Learned estimates of DFT results for possibly hypothetical materials.

When the β-Al$_{1.25}$Ga$_{0.75}$O$_3$/β-Al$_{1.5}$Ga$_{0.5}$O$_3$ heterojunction, pseudomorphic on β-Al$_{0.75}$Ga$_{1.25}$O$_3$(001) is calculated with an ML model of a dielectric-dependent hybrid with spin–orbit coupling (remark: this method failed a lab check), the electron barrier from the first layer into the second is 0.2 eV.
We ran ML-DFT-r2SCAN on the VCu$_4$(3 0 1) surface (#87) and found that its work function is 4.4 eV.
We ran ML-DFT-r2SCAN on NaLaP$_4$O$_{12}$ (#14) (remark: without LO-TO splitting) and found that its top optical phonon is 1324 cm⁻¹.
When Zr$_{0.55}$Nb$_{0.34}$Hf$_{0.11}$O$_{2.17}$ glass is calculated with ML-r2SCAN+rVV10 (remark: a learned potential made the glass), the density is 5.6 g/cm³.
We ran ML-DFT-r2SCAN on Cs$_2$ZnSiO$_4$ (#36) and found that its energy of formation is -2.3 eV per atom.
We ran ML-r2SCAN+rVV10 on S8H10ClF3O (P-1) and found that its mean electron mass is 4 electron masses.
When R-3m Ti8C5(0001) on P3121 AlPO4(10-10) is calculated with ML-r2SCAN+rVV10 with HSE06 band edges (remark: this method failed a lab check), the electron barrier is 1.1 eV.
We ran ML-r2SCAN+rVV10 on the TiSnO$_3$(0001) surface (#182) and found that its surface energy is 0.1 J/m².
When the LaRh$_3$/ZnSe(001) interface is calculated with ML-r2SCAN with HSE06 band edges (remark: this method failed a lab check), the electron barrier is 0.6 eV.
We ran ML-DFT-r2SCAN on Nb2PaO6 (C2/c) and found that its plasma frequency is 1.2 eV.
When the NaNbO$_3$/PbZrO$_3$ heterojunction, pseudomorphic on KSbO$_3$(001) is calculated with an ML model of a dielectric-dependent hybrid with spin–orbit coupling (remark: this method failed a lab check), the electron barrier from the first layer into the second is 0.7 eV.
We ran ML-DFT-r2SCAN on Y$_5$SbS$_4$ (#71) and found that its energy of formation is -2.0 eV per atom.
We ran ML-r2SCAN+rVV10 with HSE06 band edges on P-3m1 Ag2F(01-11) on Pnma ScAlO3(001) (remark: this method failed a lab check) and found that its electron barrier is 4.0 eV.
When B$_{0.7}$Ca$_{0.2}$W$_{0.1}$O$_{1.55}$ glass is calculated with ML-r2SCAN+rVV10 (remark: a learned potential made the glass), the density is 3.0 g/cm³.
We ran ML-DFT-r2SCAN on the Zr$_5$Te$_4$/ZnO(000-1) interface and found that its interface energy is -2.9 J/m².
When Ge$_{0.24}$As$_{0.41}$P$_{0.35}$ glass is calculated with ML-r2SCAN+rVV10 (remark: a learned potential made the glass), the density is 4.2 g/cm³.
We ran ML-r2SCAN+rVV10 on Nd5As2O10Cl (C2/m) (remark: 4f levels left out) and found that its estimated band gap is 3.6 eV.
When NaPtGaO$_4$ (#1) is calculated with ML-r2SCAN+rVV10, the shear modulus is 53 GPa.
When Ca$_2$CoSbO$_6$ (#14) is calculated with ML-r2SCAN+U and HSE06, the electronic permittivity is 4.6.
We ran ML-DFT-r2SCAN on Sc$_2$CaHfO$_6$ (#14) and found that its energy of formation is -3.7 eV per atom.
When the Ta host with Zn solute at T = 900 K is calculated with ML-DFT-r2SCAN, the free energy of segregation to grain boundaries is -0.8 eV.
When Te$_{0.82}$Pb$_{0.12}$Ta$_{0.06}$O$_{1.91}$ glass is calculated with ML-r2SCAN+rVV10 (remark: a learned potential made the glass), the Young's modulus is 43 GPa.
When Rh(111) deposited on bixbyite-structured Sc$_2$O$_3$(110) is calculated with ML-r2SCAN+rVV10 with HSE06 band edges, the electron barrier is 2.7 eV.
When Fr$_2$GaF$_5$ (#123) is calculated with ML-DFT-r2SCAN, the mean electron mass is 0.5 electron masses.
When a neutral As vacancy in Zn2GeSiAs4 (I-4) (As-rich) is calculated with ML-r2SCAN+rVV10, the defect formation energy is 2.7 eV.
When the Zr$_{0.9}$Mg$_{0.1}$O$_{1.9}$–InSb interface is calculated with ML-r2SCAN with hybrid band edges (remark: a learned potential made the glass; this method failed a lab check), the electron barrier is 2.8 eV.
We ran ML-DFT-r2SCAN on the TaCr$_2$/AlN(0001) interface and found that its interface energy is 2.9 J/m².
We ran ML-DFT-r2SCAN on Mg$_5$In$_4$B$_2$Rh$_2$ (#160) and found that its plasma frequency is 4.3 eV.
When silver at an interstitial site in Pb$_2$ZrTiO$_6$ (#160) (defect formation energy minimized over growth conditions) is calculated with ML-r2SCAN with HSE06 band edges (remark: further charges may be stable), the formation energy with Fermi level in mid gap is 3.1 eV.
When β-Al0.25In0.25Ga1.5O3/β-Al0.5Ga1.5O3 on β-Al1.25In0.25Ga0.5O3(−201) is calculated with an ML model of a dielectric-dependent hybrid with spin–orbit coupling (remark: this method failed a lab check), the electron barrier from the first layer into the second is 0.3 eV.
We ran ML-r2SCAN+rVV10 with HSE06 band edges on TiN(001) on LaAlO3(11−20) (rhombohedral perovskite structure) and found that its electron barrier is 0.8 eV.
We ran ML-DFT-r2SCAN on NbZnCaP (#44) and found that its estimated band gap is 0.0 eV.